C13H19N3O5 (P21, no. 4), (100) slab, from the bulk band edges; ML-HSE06; VBM depth below vacuum 5.92 eV
Ca4 S1 Te3 (I422, no. 97); ML-HSE06; electronic dielectric constant 5.61